These calculated values have been blurred a little, so none is exact

A nearest-neighbor pair of Ga in place of one As atom and Cu replacing a Ga atom in zinc-blende GaAs was studied in approximate HSE06 (remark: Cu_Ga–Ga_As can rearrange into a lower defect), where its binding energy, neutral complex from neutral partners equals 2.14 eV.